{"compound": "amorphous La53Ni47 oxide", "method": "ML-r2SCAN", "remark": "a learned potential made the glass", "static relative permittivity": 20.9}
{"compound": "Na2LiCa2RuO6", "space_group": "#12", "method": "ML-r2SCAN", "ε∞": 4.26}
{"compound": "RhPt12Sn3", "space_group": "#123", "system": "Vac_Pt migration, path: the easiest", "method": "ML-r2SCAN+rVV10 on a learned potential's paths", "migration barrier Em [eV]": 1.39}
{"compound": "GaAlS3", "space_group": "#160", "method": "ML-r2SCAN", "clamped-ion permittivity ε∞ computed with the r2SCAN functional": 5.51}